{"compound": "tetragonal SnO(001)/fcc Cu(100)", "method": "ML-r²SCAN+rVV10", "minimum atom–atom distance between film and substrate [Å]": 2.53}
{"compound": "tetragonal TiAl(110)/hexagonal SrIn2P2(0001)", "method": "ML-r²SCAN+rVV10", "minimum atom–atom distance between film and substrate [Å]": 2.70}
{"compound": "trigonal ZrS2(0001)/rhombohedral perovskite PrAlO3(10-14)", "method": "ML-r²SCAN+rVV10", "minimum atom–atom distance between film and substrate [Å]": 2.77}
{"compound": "Im-3m Fe(100) on Pm-3n Mo3Sb(110)", "method": "ML-r²SCAN+rVV10", "minimum atom–atom distance between film and substrate [Å]": 2.46}